The reference value for the ML-estimated volume per atom of KTaSi2O7 (P4bm) is 14.66 Å³.
The reference value for the ML-estimated volume per atom of SrMnFeF7 is 13.64 Å³.